# Values estimated by a neural network

| Formula | Space group | Method | Result |
|---|---|---|---|
| Ba2SrSbO5 | Cm | ML-r2SCAN | electronic permittivity 4.29 |
| K2BeCdS3 | Cmcm | ML-HSE06 | electronic permittivity 3.79 |
| SnS15O32 | Cm | ML-r2SCAN | electronic permittivity by r2SCAN 2.89 |
| PbNd6O4(VO4)4 | P-1 | ML-HSE06 | electronic permittivity 4.11 |